Output of a DFT surrogate for possibly hypothetical materials

Calculations on YRh2 on Si(001) with ML-DFT-r2SCAN yield an energy per unit interface area of -0.69 J m⁻².
Calculations on Ba2TeO5 (C2/c) with ML-DFT-r2SCAN yield an optical permittivity ε$_{opt}$ of 3.65.
Calculations on BaPt3Si4 (P-3m1) with ML-DFT-r2SCAN yield a shear modulus G of 40.0 GPa.
With ML-DFT-r2SCAN, we obtain for rhombohedral Zn$_3$PoO$_6$(11$\bar{2}$3) surface (R3) a VBM depth below vacuum of 6.58 eV.